orthorhombic Ag4Ce3Ge4 (space group Immm, orthorhombic), (1 1 4) surface plane | ML-r2SCAN | surface energy per unit area 1.07 J/m^2
hexagonal AlMg4Sr (space group P-6, hexagonal), (11-21) surface plane | ML-r2SCAN | surface energy per unit area 0.73 J/m^2
tetragonal HfZnZr2 (space group P4/mmm, tetragonal), (1 0 1) surface plane | ML-r2SCAN | surface energy per unit area 1.89 J/m^2
hexagonal BaClLiO (space group P63mc, hexagonal), (20-21) surface plane | ML-r2SCAN+rVV10 | surface energy per unit area 0.57 J/m^2
Zr15WN16 (space group P-3m1), (01-11) surface | ML-r2SCAN | surface energy per unit area 1.93 J/m^2
orthorhombic BiCaF6Li (space group Cmcm, orthorhombic), (1 3 0) surface plane | ML-r2SCAN | surface energy per unit area 0.43 J/m^2
orthorhombic CrO4Rb2 (space group Pnma, orthorhombic), (0 0 1) surface plane | ML-r2SCAN | surface energy per unit area 0.25 J/m^2
monoclinic Fe6Zn5 (space group C2/m, monoclinic), (0 1 0) surface plane | ML-r2SCAN | surface energy per unit area 1.73 J/m^2
Mg15NbSc16O48 (space group Cm), (010) surface | ML-r2SCAN | surface energy per unit area 1.33 J/m^2
tetragonal BaCoLaO4 (space group I4mm, tetragonal), (1 0 1) surface plane | ML-r2SCAN | surface energy per unit area 1.19 J/m^2
monoclinic Li47O24Tl (space group P2/m, monoclinic), (0 0 1) surface plane | ML-r2SCAN | surface energy per unit area 0.55 J/m^2
orthorhombic Ce2Co5La3Mg20 (space group Pmma, orthorhombic), (0 0 1) surface plane | ML-r2SCAN | surface energy per unit area 0.81 J/m^2
Ti4VAg2Ru2 (space group P-3m1), (10-13) surface | ML-PBEsol | surface energy per unit area 2.10 J/m^2
K2Al12As7P9 (space group R3), (01-15) surface | ML-r2SCAN+rVV10 | surface energy per unit area 0.82 J/m^2
monoclinic CdO32Pb7Si12 (space group Cm, monoclinic), (0 0 1) surface plane | ML-r2SCAN+rVV10 | surface energy per unit area 0.59 J/m^2
trigonal Ba3Cd4La3Sb8 (space group P-3m1, trigonal), (0001) surface plane | ML-r2SCAN+rVV10 | surface energy per unit area 0.53 J/m^2
orthorhombic In2O7Si2 (space group Imma, orthorhombic), (1 1 2) surface plane | ML-r2SCAN | surface energy per unit area 1.24 J/m^2
triclinic CaHg7S16Zn8 (space group P1, triclinic), (1 0 -1) surface plane | ML-r2SCAN | surface energy per unit area 0.36 J/m^2
V3Y13O23 (space group P1), (111) surface | ML-r2SCAN | surface energy per unit area 1.12 J/m^2
Pt2AsTe (space group R3m), (01-15) surface | ML-r2SCAN | surface energy per unit area 0.43 J/m^2
orthorhombic Ca21La14Np2Y (space group Fdd2, orthorhombic), (1 5 1) surface plane | ML-r2SCAN | surface energy per unit area 0.63 J/m^2
orthorhombic InLiTe2 (space group Fdd2, orthorhombic), (1 0 0) surface plane | ML-r2SCAN+rVV10 | surface energy per unit area 0.41 J/m^2
monoclinic Cr2In2S3 (space group C2/m, monoclinic), (1 5 2) surface plane | ML-r2SCAN | surface energy per unit area 0.40 J/m^2
monoclinic Pt8RbSr2 (space group Cm, monoclinic), (1 1 1) surface plane | ML-r2SCAN | surface energy per unit area 1.18 J/m^2